Predictions of a model fitted to DFT for real and hypothetical materials

When F substituting for O in BaO₆PdTe (space group P312) is calculated with ML-HSE06 (remark: further charges may be stable), the transition level above valence band (+1/0) is 1.64 eV. When a (105) slab of Au₇CaGe₂ (gold calcium germanide) (space group I4/mmm) is calculated with ML-r²SCAN, the work function is 4.38 eV. We ran ML-HSE06 on N substituting for Ge in ordered Ge₀.₃₁₂₅Si₀.₆₈₇₅ (space group Cm) (remark: further charges may be stable) and found that its transition level above valence band (0/-1) is 0.70 eV. When La₉Sc₈Al₁₂Au₂₃ intermetallic (space group P3̄1m) is calculated with ML-r²SCAN, the bulk modulus is 95 GPa. We ran ML-HSE06 with spin–orbit coupling on the Hg₀.₅₆₂₅Cd₀.₀₆₂₅Mg₀.₃₇₅Te/CdTe heterojunction, (001) orientation, at the in-plane lattice constant of CdTe (remark: this method failed a lab check) and found that its hole barrier from the first layer into the second is 0.07 eV. When a (010) slab of SrCuTiSe₃ (strontium copper titanium selenide) (space group Cmcm) is calculated with ML-r²SCAN, the surface energy is 0.56 J/m2. We ran ML-r²SCAN on InGa₂Ge₃ (indium gallium germanide) (space group P6/mmm) and found that its plasma frequency is 6.88 eV. We ran ML-r²SCAN on CaLaCu2Sn2 (space group P-3m1) and found that its bulk modulus is 60 GPa. When Al2GeCl8 (space group C2/m) is calculated with ML-r2SCAN+rVV10, the hole mass is 4.0 m_e. We ran ML-r2SCAN with HSE06's shift on amorphous P88Pd12 oxide (remark: a learned potential made the glass; this method failed a lab check) and found that its estimated Tauc gap is 4.40 eV. We ran ML-r²SCAN on the largely disordered CdZr/a-ZrO₂ interface, with 4.5 O/nm² at the interface (remark: a learned potential made the glass) and found that its unrelaxed work of separation is 3.91 J/m². When PbSb₂Te₄ (space group R3̄m) (temperature: 300) is calculated with ML-r2SCAN+rVV10, the mean lattice thermal conductivity with one isotope of each element at 300 K by the Boltzmann equation in r2SCAN is 1.12 W/(m K). When ordered Sr₀.₇₅Ca₂.₂₅SbAs (space group Imm2) is calculated with ML-r²SCAN, the estimated band gap is 1.43 eV. We ran ML-r2SCAN+rVV10 on CaCdTe₂ (calcium cadmium telluride) (space group P4̄2₁m) and found that its estimated band gap is 1.53 eV. We ran ML-r2SCAN with HSE06 band edges on Ni substituting for Mg in Mg₄O₃S (space group R3m) (remark: further charges may be stable) and found that its transition level above valence band (+1/0) is 1.11 eV. When BaLa₂WO₇ (barium lanthanum tungsten oxide) (space group P2₁/c) is calculated with ML-HSE06, the electronic permittivity is 4.20.